Estimated by a model fitted to DFT

α-Al2O3, Sb_Al substitutional defect and the H_i defect on neighbouring sites by ML-estimated HSE06 → complex binding energy, Sb_Al(-2) + H_i(-1) → Sb_Al–H_i(-3) -0.04 eV
α-quartz SiO2, nearest-neighbour pair of Mg substituting for Si and an interstitial Na atom by surrogate HSE06 (remark: shallow levels aren't counted) → thermodynamic charge transition level (+2/+1) from the valence band 0.28 eV
molybdenite (MoS2) [P63/mmc], Si on S's site next to interstitial Li by ML-predicted HSE06 → association energy for Si_S(-2) + Li_i(+1) → Si_S–Li_i(-1) 1.1 eV
diamond (C), Li_C substitutional defect with the C interstitial as its nearest neighbour by estimated HSE06 → binding energy of the neutral pair 6.64 eV
zinc-blende SiC, Bi_C substitutional defect and an extra O atom between lattice sites side by side by surrogate HSE06 (remark: shallow levels aren't counted) → thermodynamic +2/+1 level above the valence band 0.26 eV
rutile TiO2 [P42/mnm], Y-on-Ti substitution directly beside substitutional Sn on the Ti site by surrogate HSE06 → neutral complex dissociation energy -0.06 eV
WS2, diffusing P interstitials carrying total charge +3, bulk 2H by estimated HSE06 → diffusion barrier 1.17 eV
gallium monoarsenide (GaAs), complex formed by a gallium vacancy and vanadium in an interstitial position by surrogate HSE06 hybrid DFT (remark: shallow levels aren't counted) → transition level above valence band (0/-1) 0.34 eV
zinc-blende GaP [F-43m], first-neighbour pair formed by substitutional Se on the P site and the Ge-on-Ga substitution by surrogate HSE06 (remark: shallow levels aren't counted) → ε(+2/0) − E_V 1.92 eV
diamond cubic Si [Fd-3m], nearest-neighbour configuration of an extra Fe atom between lattice sites and one Bi atom in place of a host Si atom by estimated HSE06 → fixed-charge binding energy for Bi_Si(0) + Fe_i(0) → Bi_Si–Fe_i(0) 0.09 eV
HfZrO4 [Pc], La substituting for Zr next to substitutional Re on the Zr sublattice, an ordered alloy by ML-HSE06 → complex binding energy, La_Zr(-1) + Re_Zr(-3) → La_Zr–Re_Zr(-4) -0.11 eV
rock-salt MgO, nearest-neighbour pair of an extra H atom between lattice sites and one Ba atom in place of a host Mg atom by estimated HSE06 (remark: shallow levels aren't counted) → location of ε(+2/+1) above the valence band edge 0.12 eV
ZrSiO4 [I41/amd], C on O's site next to interstitial H by estimated HSE06 (remark: shallow levels aren't counted) → E(+5/+3) − E_VBM 1.95 eV
BN, 0 state of Co interstitial, zinc-blende by ML-r2SCAN → diffusion barrier 0.76 eV
monoclinic ZrO2 [P21/c], carbon substituting for oxygen paired with a W_Zr substitution by estimated HSE06 (remark: shallow levels aren't counted) → -1/-2 charge-state transition energy above the VBM 4.67 eV
zinc-blende GaSb [F-43m], O on Sb's site next to interstitial vanadium (V, which isn't a vacancy) by ML-hybrid DFT (HSE06) → binding energy E$_{b}$ (isolated defects minus complex) for neutral pair from neutral constituents 1.19 eV